I4/mmm TiAl3(001) on F-43m CdSe(110) by ML-r2SCAN+rVV10 with HSE06 band edges (remark: this method failed a lab check) -> Ec − EF at the interface -0.3 eV